Rough figures, taken from calculations and perturbed at random.

The approximate HSE06 hybrid DFT value of the metastable (+2/+1) thermodynamic transition level below the conduction band edge for S on O's site next to interstitial O in monoclinic HfO2 (P21/c) (remark: S_O–O_i(+2) has rearranged away from the named sites) is about 1.8 eV.
The approximate HSE06 hybrid DFT (+3/+2) thermodynamic transition level below the conduction band edge for La<sub>Al</sub>-F<sub>O</sub> in α-Al<sub>2</sub>O<sub>3</sub> (remark: the host may rearrange around F_O–La_Al(+3)) is 7.79 eV.
The approximate HSE06 hybrid DFT functional places the E<sub>mig</sub> for 3D diffusion for diffusion of interstitial gallium in fluorite-type CaF<sub>2</sub> (Fm-3m, No. 225, q = +3) (remark: r2SCAN's barrier changed by -0.60 eV from the smaller supercell to the larger, so it may not be converged in the cell's size) at about 1.4 eV.
The short answer is that the approximate HSE06 hybrid DFT binding energy of the complex (neutral pair from neutral constituents, positive if bound) for K on Sn's site next to a vacancy of O in α-SnO (P4/nmm) is about 1.10 eV.
System: the arsenic–vacancy pair moving on the phosphorus sublattice in InP (q = +1); functional: approximate r2SCAN meta-GGA; highest transition-state energy among solute hops: 1.71 eV.
This section concerns S<sub>O</sub>-N<sub>O</sub> in monoclinic HfO<sub>2</sub> (P2<sub>1</sub>/c, No. 14) (remark: N_O–S_O(+5) may not be converged; the host may rearrange around N_O–S_O(+3); a level of N_O–S_O may be missing), whose (+5/+3) thermodynamic transition level above the valence band edge in approximate PBE0 is about 1.91 eV.
With approximate HSE06 hybrid DFT, the metastable (+2/+1) thermodynamic transition level below the conduction band edge for N<sub>O</sub>-B<sub>Si</sub> in zircon-type HfSiO<sub>4</sub> (remark: B_Si–N_O(+1) has rearranged away from the named sites) is 5.87 eV.
Within approximate r2SCAN+rVV10 with HSE06 band edges, the n-type SBH for Os (0001) on top of delafossite-type CuAlO<sub>2</sub> (01−12) comes to about 1.86 eV.
The approximate r2SCAN meta-GGA functional places the ΔE<sub>seg</sub> (bulk Ge → interface) for the Ge/Si(001) heterostructure with an interfacial Ge or Si atom replaced by Pb (incorporated dose: 1.69x10^14 at/cm2) at 0.0 eV.
The electron Schottky barrier shift Δφ<sub>Bn</sub> that approximate HSE06+SOC assigns to interstitial B in the amorphous film of an a-Co<sub>0.50</sub>Si<sub>0.50</sub>/Si contact (site 1, 1 Co and 3 Si neighbors, sample 1) is 0.0 eV.
With exchange and correlation described by approximate HSE06 hybrid DFT, the (+1/0) thermodynamic transition level below the conduction band edge for Zr<sub>Al</sub>-B<sub>Al</sub> in AlN is about 0.96 eV.
